Properties predicted by machine learning for known or invented materials:

| Formula | Space group | Functional | Remark | Predicted bandgap [eV] |
|---|---|---|---|---|
| calcium metavanadate | Pnma | ML-HSE06 | - | 4.17 |
| Tl3Cu3V2S8 | C2 | ML-HSE06 | - | 1.97 |
| calcium pyroantimonate | P-1 | ML-HSEsol | - | 3.85 |
| PbAs4S7 | P-3m1 | ML-HSE06+D3 | - | 0.97 |
| Ag4Cu3Ga6BSe8S6 | P-1 | ML-HSE06 | - | 1.68 |
| NbIn2SiPt2S4 | C2/m | ML-HSE06 | - | 0.00 |
| Zn2Si2AsP3 | C2 | ML-GW (G0W0@r²SCAN) | - | 2.07 |
| Be8Cd7CaO16 | I-4 | ML-HSE06 | - | 3.13 |
| borane-ammonia complex | Cmc21 | ML-DD-r²SCANH | - | 10.03 |
| Y2GeTe | P4/nmm | ML-HSE06 | - | 0.00 |
| Na2CaAc2H12Ru2 | P-1 | ML-HSE06 | - | 2.48 |
| GaBaLiAs2 | C2/m | ML-GW (G0W0@r²SCAN) | - | 1.09 |
| AlNdSrGeO6 | R3 | ML-HSE06 | 4f levels left out | 5.52 |
| K2LiAlH6 | P312 | ML-HSE06 | - | 3.81 |
| Mo2CrBi2O12 | Fmm2 | ML-HSE06 | - | 2.89 |
| plutonium(III) fluoride | R-3c | ML-HSE06 | - | 3.46 |
| MnZn2YSi2 | P4/mmm | ML-HSE06 | - | 0.00 |
| Ca9O20P4H2 | P-1 | ML-HSE06 | - | 6.75 |
| Ca3InO | Pm-3m | ML-HSE06 | - | 0.00 |
| BaTbTe | Pnma | ML-G0W0 with spin-orbit coupling | 4f levels left out | 0.59 |
| Rb2BaSi2WO9 | I-4 | ML-HSE06 | - | 5.74 |
| Ni9VMn5Te24Se6 | Amm2 | ML-HSE06 | - | 0.00 |
| InZrTaN4 | C2/m | ML-HSE06 | - | 1.70 |
| SnAl4O7 | Pmn21 | ML-GW (G0W0@HSE06) | - | 6.34 |